{"formula": "CaTiO3(010) on a Si(110) substrate, fit 4", "xc": "ML-r²SCAN+rVV10", "remark": "this method failed a lab check", "work of separation W_sep [J/m^2]": 1.50}
{"formula": "F-43m AlAs(110) on Fm-3m ErSb(100)", "xc": "ML-r²SCAN+rVV10", "remark": "this method failed a lab check", "work of separation W_sep [J/m^2]": 0.60}
{"formula": "PtSe2(0001) on a SnO2(110) substrate", "xc": "ML-r²SCAN+rVV10", "remark": "this method failed a lab check", "work of separation W_sep [J/m^2]": 0.42}
{"formula": "SrBi2O4(100) on a K2HgO2(001) substrate", "xc": "ML-r²SCAN+rVV10", "remark": "this method failed a lab check", "work of separation W_sep [J/m^2]": 0.26}
{"formula": "Ti5Si4(101) on an YN(100) substrate", "xc": "ML-r²SCAN+rVV10", "remark": "this method failed a lab check", "work of separation W_sep [J/m^2]": 1.94}
{"formula": "Bi(01-12) on a La2O2Se(01-11) substrate", "xc": "ML-r²SCAN+rVV10", "remark": "this method failed a lab check", "work of separation W_sep [J/m^2]": 0.40}
{"formula": "P6/mmm TaB2(0001) on F-43m GaP(100)", "xc": "ML-r²SCAN+rVV10", "remark": "this method failed a lab check", "work of separation W_sep [J/m^2]": 3.67}
{"formula": "SnF4(001) on a BiO2(100) substrate", "xc": "ML-r²SCAN+rVV10", "remark": "this method failed a lab check", "work of separation W_sep [J/m^2]": 0.23}
{"formula": "LiF(100) on a SiO2(001) (P43212) substrate", "xc": "ML-r²SCAN+rVV10", "remark": "this method failed a lab check", "work of separation W_sep [J/m^2]": 1.25}
{"formula": "ZrTe(10-10) on a BaSnO3(110) substrate", "xc": "ML-r²SCAN+rVV10", "remark": "this method failed a lab check", "work of separation W_sep [J/m^2]": 0.58}
{"formula": "SrCuAs(10-10) on a Bi12GeO20(100) substrate", "xc": "ML-r²SCAN+rVV10", "remark": "this method failed a lab check", "work of separation W_sep [J/m^2]": 1.00}
{"formula": "TaAs2(100) on a Xe(110) substrate", "xc": "ML-r²SCAN+rVV10", "remark": "this method failed a lab check", "work of separation W_sep [J/m^2]": 0.19}
{"formula": "Cs2GeF6(110) on a TiO2(100) (P42/mnm) substrate", "xc": "ML-r²SCAN+rVV10", "remark": "this method failed a lab check", "work of separation W_sep [J/m^2]": 0.33}
{"formula": "AgAlO2(10-10) on a Si(110) substrate", "xc": "ML-r²SCAN+rVV10", "remark": "this method failed a lab check", "work of separation W_sep [J/m^2]": 1.65}
{"formula": "SnF4(001) on a HoN(100) substrate", "xc": "ML-r²SCAN+rVV10", "remark": "this method failed a lab check", "work of separation W_sep [J/m^2]": 1.03}
{"formula": "Ti3Al(10-10) on a Ge2As2Te5(0001) substrate", "xc": "ML-r²SCAN+rVV10", "remark": "this method failed a lab check", "work of separation W_sep [J/m^2]": 2.25}
{"formula": "Cu(110) on a Sr4As2O(001) substrate", "xc": "ML-r²SCAN+rVV10", "remark": "this method failed a lab check", "work of separation W_sep [J/m^2]": 1.40}
{"formula": "Pa-3 PtAs2(100) on Fm-3m Rh(100), fit 2", "xc": "ML-r²SCAN+rVV10", "remark": "this method failed a lab check", "work of separation W_sep [J/m^2]": 3.53}
{"formula": "RuO2(101) on a Ba2AsF(10-14) (R-3m) substrate", "xc": "ML-r²SCAN+rVV10", "remark": "this method failed a lab check", "work of separation W_sep [J/m^2]": 1.49}
{"formula": "AlInP2(100) [zincblende (110)] on a GdNbO4(110) substrate", "xc": "ML-r²SCAN+rVV10", "remark": "this method failed a lab check", "work of separation W_sep [J/m^2]": 1.02}
{"formula": "SrV2O6(100) on a Mo3Te4(10-11) substrate, fit 2", "xc": "ML-r²SCAN+rVV10", "remark": "this method failed a lab check", "work of separation W_sep [J/m^2]": 0.34}
{"formula": "R-3m As(0001) on Cmcm BaZnOS(010)", "xc": "ML-r²SCAN+rVV10", "remark": "this method failed a lab check", "work of separation W_sep [J/m^2]": 0.33}
{"formula": "CoGa(110) on an Ag2SO4(011) substrate, fit 2", "xc": "ML-r²SCAN+rVV10", "remark": "this method failed a lab check", "work of separation W_sep [J/m^2]": 1.25}
{"formula": "Hf3AlN(001) on a hexagonal BN(0001) substrate, fit 2", "xc": "ML-r²SCAN+rVV10", "remark": "this method failed a lab check", "work of separation W_sep [J/m^2]": 0.49}